# A fitted model's guesses for known or invented materials

Calculations on the (0001) surface of FePd3F14 (space group P3m1) (from the bulk band edges) with ML-HSE yield an ionization potential of 10.6 eV.

Calculations on the (10-2) surface of InZnF5 (space group C2/c) (from the bulk band edges) with ML-HSE yield an ionization potential of 10.2 eV.

With ML-r²SCAN+U, we obtain for the (110) surface of Co(TeF4)F (space group C2/c) (from the bulk band edges) an ionization potential of 7.2 eV.

With ML-HSE, we obtain for the (001) surface of ZnRuO₄ (space group Pbcn) (from the bulk band edges) an ionization potential of 7.8 eV.

With ML-HSE, we obtain for the (001) surface of FrCr₅S₈ (space group C2/m) (from the bulk band edges) an ionization potential of 4.5 eV.

Calculations on the (112̄3) surface of Ga₂AsP (space group R3m) (from the bulk band edges) with ML-HSE yield an ionization potential of 5.3 eV.

With ML-r²SCAN, we obtain for the (103) surface of praseodymium oxide chloride (space group P4/nmm) (from the bulk band edges) (remark: 4f levels left out) an ionization potential of 6.5 eV.

Calculations on the (110) surface of TlCdClF₂ (space group P4mm) (from the bulk band edges) with ML-HSE yield an ionization potential of 7.3 eV.

Calculations on the (0001) surface of CaMgN₂ (space group R3̄m) (from the bulk band edges) with ML-r²SCAN yield an ionization potential of 2.2 eV.

Calculations on the (011) surface of KP5 (space group Pnma) (from the bulk band edges) with ML-HSE yield an ionization potential of 4.4 eV.

Calculations on the (111) surface of BiGdO₃ (space group C2/c) (from the bulk band edges) with ML-HSE yield an ionization potential of 5.9 eV.

With ML-r²SCAN+rVV10, we obtain for the (12-32) surface of Bi4Ga2S9 (space group P-3c1) (from the bulk band edges) an ionization potential of 5.2 eV.